SrY4O7 (C2/c), neutral Y vacancy, Y-rich
functional: ML-r2SCAN
defect formation energy: 13.10 eV

CaAuAlO4 (P21/c)
functional: ML-r2SCAN
predicted band-gap energy: 2.01 eV

PuFe2Si2Pt3C (Immm)
functional: ML-PBEsol
modulus of rigidity (G): 84 GPa

TaTiZn13W2(1 1 1) surface (C2/m)
functional: ML-RPBE
E_ad of O using RPBE: -1.38 eV

body-centered cubic W, La as a dilute alloying solute
functional: ML-r2SCAN
heat of solution with respect to the pure elemental solute: 4.82 eV

Ca2TiSi2NiCO7 (C2/m), (31-1) surface
functional: ML-r2SCAN
ionisation energy: 4.71 eV

YPO4(100) (I41/amd) on a MgF2(110) (P42/mnm) substrate
functional: ML-r2SCAN+rVV10 with HSE06 band edges
valence band step from the substrate to the film: 1.87 eV

GaSn3Pd9Pt4 (Ima2)
functional: ML-r2SCAN
ω_p: 3.21 eV